Q: What does ML-r2SCAN meta-GGA give for Ga₂ScTi (#63)?
A: The plasma frequency is 2.80 eV.

Task: estimate the ML-r2SCAN meta-GGA result for Cr₄ScTi (#119).
Answer: plasma frequency 2.69 eV

Task: estimate the ML-r2SCAN meta-GGA result for CoPtTiZn (#216).
Answer: plasma frequency 3.35 eV

Q: What does ML-r2SCAN meta-GGA give for Ca₂Mg₃Sb₅ (#115)?
A: The plasma frequency is 4.75 eV.

Q: What does ML-r2SCAN meta-GGA give for Rh2PdIn4 (R-3m)?
A: The plasma frequency is 5.41 eV.

Task: estimate the ML-r2SCAN meta-GGA result for AlLiPd₇Sr₆ (#166).
Answer: plasma frequency 2.93 eV

Task: estimate the ML-r2SCAN meta-GGA result for As₃Ca₃Mn₃Pb₂V₆ (#8).
Answer: plasma frequency 1.67 eV

Q: What does ML-r2SCAN meta-GGA give for As₃Sb₄Sr₂Zr₃ (#2)?
A: The plasma frequency is 2.62 eV.

Q: What does ML-r2SCAN meta-GGA give for Ag₂MgSr (#12)?
A: The plasma frequency is 4.81 eV.

Q: What does ML-r2SCAN meta-GGA give for Al₃Fe₂Ru (#123)?
A: The plasma frequency is 3.11 eV.

Task: estimate the ML-r2SCAN meta-GGA result for AuCdNi₁₁Se₁₀ (#107).
Answer: plasma frequency 2.30 eV

Task: estimate the ML-r2SCAN+rVV10 result for Ni₂P₂Sr (#129).
Answer: plasma frequency 4.21 eV

Q: What does ML-r2SCAN meta-GGA give for LuAg (Pnma)?
A: The plasma frequency is 3.52 eV.

Task: estimate the ML-r2SCAN meta-GGA result for Co₉NbTi₂ (#115).
Answer: plasma frequency 3.52 eV

Task: estimate the ML-r2SCAN meta-GGA result for Pd₆SbTi (#123).
Answer: plasma frequency 3.09 eV

Q: What does ML-r2SCAN meta-GGA give for Au₁₂Ba₄Ga₃Ge₉In₂ (#6)?
A: The plasma frequency is 3.49 eV.

Q: What does ML-r2SCAN meta-GGA give for PtTi₆Zn (#200)?
A: The plasma frequency is 2.57 eV.

Task: estimate the ML-r2SCAN meta-GGA result for Ge₃Y₂Zn₆ (#189).
Answer: plasma frequency 1.98 eV

Task: estimate the ML-r2SCAN meta-GGA result for CoMn₄Pd₄Rh₅Sc₆ (#2).
Answer: plasma frequency 2.68 eV

Task: estimate the ML-r2SCAN meta-GGA result for Ba2Co3As4 (P-4m2).
Answer: plasma frequency 2.51 eV

Task: estimate the ML-r2SCAN+rVV10, from the Fermi surface result for Cu₂P₄Pb₃Se₁₈Ta₃ (#99).
Answer: mean plasma frequency 1.43 eV

Q: What does ML-r2SCAN meta-GGA give for MgMnNiPd (Fmmm)?
A: The plasma frequency is 4.79 eV.

Q: What does ML-r2SCAN meta-GGA give for Al₅PtSc₆ (#65)?
A: The plasma frequency is 2.67 eV.

Task: estimate the ML-r2SCAN meta-GGA result for RuRh2Ge4 (C2/m).
Answer: plasma frequency 3.60 eV